Learned estimates of DFT results for materials that may not exist (not calculations).

[ML-r2SCAN] K4Na14Ba9O18 in C2/m, No. 12, at 300 K: lattice contribution to thermal conductivity in the isotopically pure limit = 1.60 W/m·K
[ML-HSE06] LaBN2 in P-1, No. 2, nitrogen self-interstitial (remark: further charges may be stable): (0/+) level relative to the valence band maximum = 0.77 eV